ML-r2SCAN predicts that Hf1 Li2 Ru2 Si2 Ti1 (R-3, no. 148) has a compression modulus of 157 GPa.

ML-r2SCAN predicts that a Ta(311) slab (Fm-3m, no. 225) has a work function Φ of 3.9 eV.

ML-r²SCAN+rVV10 gives amorphous Si91Ga9 oxide (remark: a learned potential made the glass) a mass per unit volume of 2.4 g/cc.

ML-r2SCAN gives a Gd1 Ge1 Ni4(311) slab (F-43m, no. 216) a work function Φ of 3.8 eV.

ML-r²SCAN+rVV10 with HSE06 band edges gives 1L ZrSe2 supported on Bi(0001) (remark: this method failed a lab check) a Schottky barrier Φn of 0.2 eV.

ML-r²SCAN with HSE06 band edges predicts that N on O's site in SrSeO3 (P21/m) (remark: further charges may be stable) has an acceptor ionization energy (0/-1) of 2.1 eV.

ML-r²SCAN+rVV10 predicts that amorphous Hf60Zr32Si8 oxide (remark: a learned potential made the glass) has an energy of formation of -3.6 eV/atom.

ML-HSE06 predicts that a K5 Pa1 S5(111) slab (C2/m, no. 12) (from the bulk band edges) has an ionization potential of 4.3 eV.

ML-r2SCAN gives Al1 O6 Sb1 Te1 (P42nm, no. 102) a ΔHf of -1.8 eV/atom.

ML-HSE06 + SOC gives InxGa1−xAs (x = 0.5)/AlxGa1−xAs (x = 0.75), (001) orientation, at the in-plane lattice constant of In0.375Al0.625As (remark: this method failed a lab check) a CBO (Al0.75Ga0.25As − In0.5Ga0.5As) of 0.7 eV.

ML-r²SCAN+rVV10 gives Sn and Bi on each other's sites in Sn2Bi2Se5 (P-3m1) (charge: 0) an energy cost of swapping two nearby atoms of 0.2 eV.

ML-r2SCAN predicts that amorphous Al2O3 covered by Al3Si (remark: a learned potential made the glass) has a work per unit area to separate the interface without relaxation of 1.8 J m-2.

an ML model of the study of a defect (r²SCAN, against HSE06's band edges, with one trapped carrier's self-interaction removed) predicts that carbon on the nitrogen site in Ga1 Ge1 Mg1 N3 (P3m1, no. 156) (remark: further charges may be stable) has an E_form (mid-gap Fermi level, growth conditions favoring the defect) of 2.1 eV.

ML-r²SCAN+rVV10 predicts that amorphous Ge16Te78Se6 (remark: a learned potential made the glass) has an energy of formation of 0.1 eV/atom.

ML-r2SCAN gives a Cs2 O4 W1(100) slab (Pnma, no. 62) an ionization potential of 5.7 eV.

ML-r2SCAN gives a Ga4 Pt2 Zr5(111) slab (Pbam, no. 55) a work function Φ of 3.8 eV.